Machine-learning estimates, not calculations

1. C15 ScNi2 (110)/α-Ti2Se (100): ML-r2SCAN+rVV10 work of interfacial separation 3.55 J/m²